Machine-learning estimates, not calculations

Calculations on rhombohedral PdCoO2(01-12) on a cubic CoGa(110) substrate with ML-r2SCAN+rVV10 yield an ideal work of separation (W_sep) of 2.29 J/m2. Calculations on hexagonal GaN(11-20) on an orthorhombic Bi2SiO5(100) substrate with ML-r2SCAN+rVV10 yield an ideal work of separation (W_sep) of 2.66 J/m2. Calculations on cubic TmAu(111) on a tetragonal MoO2(101) substrate with ML-r2SCAN+rVV10 yield an ideal work of separation (W_sep) of 3.07 J/m2. Calculations on monoclinic Ta6S(10-1) on a tetragonal HfO2(100) substrate with ML-r2SCAN+rVV10 (remark: this method failed a lab check: work of separation) yield an ideal work of separation (W_sep) of 1.95 J/m2. With ML-r2SCAN+rVV10, we obtain for cubic TbHg(110) on a cubic BeSe(110) substrate (remark: this method failed a lab check: work of separation) an ideal work of separation (W_sep) of 1.34 J/m2. With ML-r2SCAN+rVV10, we obtain for rutile IrO2(110) on a cubic TbHg(110) substrate an ideal work of separation (W_sep) of 4.29 J/m2. Calculations on fcc Pt(111) on an orthorhombic In4Se3(010) substrate with ML-r2SCAN+rVV10 (remark: this method failed a lab check: work of separation) yield an ideal work of separation (W_sep) of 1.58 J/m2. Calculations on tetragonal HfSiS(001) on a chalcopyrite CuInTe2(110) substrate with ML-r2SCAN+rVV10 (remark: this method failed a lab check: work of separation) yield an ideal work of separation (W_sep) of 0.23 J/m2. Calculations on the C40-type TaSi2(11−21)/Pt(001) interface with ML-r2SCAN+rVV10 (remark: this method has passed no lab check, and failed one on pairs that react) yield a separation work of 4.85 J/m2. Calculations on P4/mmm TiAl(001) on R-3m BaGeF6(11-20) with ML-r2SCAN+rVV10 (remark: this method failed a lab check: work of separation) yield an ideal work of separation (W_sep) of 0.96 J/m2. Calculations on cubic BaNbO3(100) on a cubic HfN(100) substrate with ML-r2SCAN+rVV10 yield an ideal work of separation (W_sep) of 1.69 J/m2. Calculations on cubic Ir(111) on a hexagonal Ru7B3(0001) substrate with ML-r2SCAN+rVV10 yield an ideal work of separation (W_sep) of 5.25 J/m2.